Machine-learning estimates, not calculations

When Be on Si's site next to Ga on Si's site in 3C-SiC in F-43m is calculated with ML-estimated HSE06 hybrid DFT (remark: shallow levels aren't counted), the (−2/−3) charge transition level above the VBM is 1.89 eV.

We ran ML-estimated HSE06 hybrid DFT on Be on Si's site next to Mg on Si's site in α-quartz SiO2 in P3221 (remark: shallow levels aren't counted) and found that its (+1/0) charge transition level above the VBM is 0.82 eV.

When the (La_Hf + N_i) complex in monoclinic HfO2 in P21/c is calculated with estimated HSE06 hybrid DFT, the E_bind for La_Hf[−1] + N_i[+2] -> (La_Hf-N_i)[+1] (energy released on pairing) is 0.92 eV.

We ran ML-estimated HSE06 hybrid DFT on Y on In's site next to Zr on In's site in bixbyite In2O3 in Ia-3 and found that its E_bind for Fermi energy at mid-gap (energy released on pairing) is 0.07 eV.

When I_i diffusion in ZrO2 in P21/c (monoclinic, charge state +1) is calculated with ML-r2SCAN meta-GGA, the migration barrier is 1.83 eV.